Predictions of a model fitted to DFT for possibly hypothetical materials (not first-principles results):

When Na<sub>2</sub>Sm<sub>3</sub>Mg<sub>12</sub>In<sub>3</sub>S<sub>22</sub> in #14 is calculated with ML-r²SCAN, the effective mass of holes is 1.75 mₑ. We ran ML-r²SCAN+rVV10 on Sm<sub>3</sub>NiGaS<sub>7</sub> in #173 and found that its effective mass of holes is 2.60 mₑ. We ran ML-r²SCAN+rVV10, without spin-orbit coupling, averaged at 300 K, over all directions on Bi3CuSiS7 in P63 and found that its direction-averaged hole mass is 1.31 mₑ. We ran ML-r²SCAN+U on MgCoMn3O8 in C2/m and found that its effective mass of holes is 2.53 mₑ. When C14H20F3IN2 in C2/c is calculated with ML-r²SCAN+rVV10, the effective mass of holes is 11.3 mₑ. We ran ML-r²SCAN+U on Ti<sub>3</sub>O<sub>2</sub>(BO<sub>3</sub>) in #10 and found that its effective mass of holes is 6.1 mₑ. When C<sub>18</sub>H<sub>20</sub>Cu<sub>2</sub>I<sub>2</sub>N<sub>2</sub>O<sub>4</sub>S<sub>2</sub> in #2 is calculated with ML-r²SCAN+rVV10, the effective mass of holes is 11.0 mₑ. When Li<sub>3</sub>La<sub>3</sub>FeF<sub>15</sub> in #38 is calculated with ML-r²SCAN+U, the effective mass of holes is 18.8 mₑ. When Cs2K5Na8Nb2S4Br19 in Fdd2 is calculated with ML-r²SCAN+rVV10, the effective mass of holes is 14.3 mₑ. When Gd(OH)Se in #11 is calculated with ML-r²SCAN, the effective mass of holes is 0.84 mₑ. We ran ML-r²SCAN on CsRb<sub>3</sub>Mg<sub>2</sub>Pt<sub>6</sub>Se<sub>12</sub> in #166 and found that its effective mass of holes is 2.48 mₑ. We ran ML-r²SCAN+rVV10 on Na<sub>3</sub>CuP<sub>2</sub>Se<sub>7</sub> in #14 and found that its effective mass of holes is 3.14 mₑ. We ran ML-r²SCAN+rVV10 on ordered Mg<sub>1.5</sub>Cd<sub>1.5</sub>Sb<sub>2</sub> in #164 and found that its effective mass of holes is 0.35 mₑ. When C<sub>18</sub>H<sub>12</sub>F<sub>3</sub>NO<sub>3</sub> in #2 is calculated with ML-r²SCAN+rVV10, the effective mass of holes is 10.8 mₑ. We ran ML-r²SCAN+rVV10 on CsCu<sub>2</sub>Sc<sub>3</sub>Te<sub>6</sub> in #12 and found that its effective mass of holes is 0.318 mₑ. We ran ML-r²SCAN+rVV10 on C<sub>10</sub>H<sub>7</sub>BrN<sub>2</sub> in #14 and found that its effective mass of holes is 5.6 mₑ. We ran ML-r²SCAN+U on PbNi2V2O8 in P-3m1 and found that its effective mass of holes is 3.12 mₑ. We ran ML-r²SCAN on KCaTaO<sub>4</sub> in #19 and found that its effective mass of holes is 6.9 mₑ. We ran ML-r²SCAN+rVV10 on RbK2Au3P2 in R-3m and found that its effective mass of holes is 0.59 mₑ. When Ni2CdPuO6 in R3 is calculated with ML-r²SCAN, the effective mass of holes is 4.7 mₑ. When Sr<sub>4</sub>MgMo<sub>2</sub>Te<sub>8</sub>N<sub>24</sub> in #1 is calculated with ML-r²SCAN+U, the effective mass of holes is 3.4 mₑ. We ran ML-r²SCAN+rVV10 on Ti<sub>2</sub>H<sub>17</sub>C<sub>6</sub>N<sub>3</sub>O<sub>4</sub> in #4 and found that its effective mass of holes is 6.5 mₑ. When K2MoCl2F4 in I4/mmm is calculated with ML-r²SCAN+U+rVV10, the effective mass of holes is 8.5 mₑ. When Ga<sub>3</sub>AsTe<sub>2</sub>Se in #25 is calculated with ML-r²SCAN+rVV10, the effective mass of holes is 0.45 mₑ. We ran ML-r²SCAN on MgSO4 in Cmcm and found that its effective mass of holes is 2.61 mₑ. We ran ML-HSE06 with spin-orbit coupling where it matters, averaged at 300 K, over all directions on Ag<sub>2</sub>MgHfSe<sub>4</sub> in #82 and found that its ⟨m<sub>h</sub>*⟩ (HSE06) is 1.44 mₑ. We ran ML-r²SCAN on Ba2ScAl2SbO9 in P-4m2 and found that its effective mass of holes is 2.37 mₑ. We ran ML-r²SCAN on Ag<sub>2</sub>GaAlSe<sub>4</sub> in #82 and found that its effective mass of holes is 0.89 mₑ. When WMoSeS<sub>3</sub> in #187 is calculated with ML-r²SCAN+rVV10, the effective mass of holes is 0.85 mₑ. When AgNbF6 in P-3m1 is calculated with ML-r²SCAN, the effective mass of holes is 9.5 mₑ. We ran ML-r²SCAN+rVV10 on Na<sub>6</sub>Np<sub>3</sub>PaGaBr<sub>24</sub> in #148 and found that its effective mass of holes is 22.4 mₑ. We ran ML-r²SCAN+U on Sr3Ta(LaO3)3 in R-3 and found that its effective mass of holes is 3.03 mₑ.